Calculated results with some random noise added

{"compound": "4H-SiC", "system": "S atom occupying a C site next to interstitial F", "method": "approximate HSE06", "ε(+3/+1) above the valence band maximum [eV]": 0.42}